Values estimated by a neural network for materials that may not exist:

compound	symmetry	system	functional	remark	formation energy in the +1 charge state with the Fermi level at the valence band maximum [eV]
LaInGeS4	P21	Fe on Ge's site, in the growth that favours it most	ML-r2SCAN+rVV10 with HSE06 band edges	further charges may be stable	0.73
BeAl2Se4	R-3m	Se on Al's site, in the growth that favours it most	ML-r2SCAN+rVV10 with HSE06 band edges	further charges may be stable	0.94
monoclinic Ag4CdSi2S7	Cc	H_i defect, under the most favorable growth conditions for the defect	ML-r2SCAN with HSE06 band edges	further charges may be stable	0.16
TeSe5	C2	Cl on Se's site, in the growth that favours it most	ML-r2SCAN+rVV10 with HSE06 band edges	further charges may be stable	0.67
K2MgZnO6	P63/mmc	C on O's site, in the growth that favours it most	ML-r2SCAN with HSE06 band edges	further charges may be stable	3.69
rhombohedral CsSn2(PO4)3	R-3	Ba_Cs defect, under the most favorable growth conditions for the defect	ML-r2SCAN with HSE06 band edges	further charges may be stable	-3.11
monoclinic Zn2Ge2SbP3	C2	Fe_Zn defect, under the most favorable growth conditions for the defect	ML-r2SCAN with HSE06 band edges	further charges may be stable	1.56
orthorhombic Sr3Ni2B10S20	Cccm	Vac_B defect, under the most favorable growth conditions for the defect	ML-r2SCAN+rVV10 with HSE06 band edges	further charges may be stable	1.31